# Surrogate-model predictions for materials that may not exist (not simulated directly)

ML-DFT (r2SCAN) predicts that neutral V_Pt in intermetallic PtW₄Al₈ (I4/mmm) (Pt-rich) has a formation energy of 3.27 eV.
ML-DFT (r2SCAN) predicts that the (101) face of ruthenium iridium tantalum selenide RuIrTaSe₆ (Pmn2₁) has a surface energy of 0.44 J/m².
ML-HSEsol gives the magnesium bismuth carbide MgBi₂C₂ (P-3m1) an estimated band gap of 0.00 eV.
ML-r²SCAN+rVV10 gives the (001) face of praseodymium uranium selenide PrUSe₆ (Amm2) a surface energy of 0.22 J/m².
ML-DD-RSH-CAM gives V_Cl in mercury indium chloride HgInCl₅ (C2/c) (remark: further charges may be stable) a transition level above valence band (0/-1) of 4.16 eV.
ML-DFT (r2SCAN) gives amorphous Si-Al-Sr-O (cation ratio Si:Al:Sr = 75:22:3) (remark: a learned potential made the glass) an estimated gap with tail states of 4.78 eV.
ML-DFT (r2SCAN) gives crystalline Zn on amorphous Al2O3 with 2 O/nm² between them (remark: a learned potential made the glass; this method failed a lab check) an effective work function of 4.58 eV.
ML-DFT (PBEsol) predicts that intermetallic Sr₃Au (P6₃/m) has a shear modulus of 8.1 GPa.
ML-r²SCAN with HSE06 band edges gives Se_Al in Ag₂Al₂SeS₃ (C2) (in the growth that favours it most) (remark: further charges may be stable) a formation energy with Fermi level in mid gap of 2.41 eV.
ML-r²SCAN with HSE06 band edges gives a film of MgAu on diamond(111) (remark: this method failed a lab check) an electron barrier of 4.25 eV.
ML-r²SCAN+rVV10 gives amorphous Hf-Zr-Al-O (cation ratio Hf:Zr:Al = 44:31:25) (remark: a learned potential made the glass) a Young's modulus of 147 GPa.
ML-r²SCAN+rVV10 with HSE06 band edges predicts that FeCo(110)/LuNbO₄(010) (remark: this method failed a lab check) has an electron barrier of 0.78 eV.